Approximate values from a learned model

| Crystal | Space group | Method | Electron Frohlich coupling |
|---|---|---|---|
| Se1 Sr1 Te1 Zn1 | Cmc2₁ | ML-r2SCAN | 1.08 |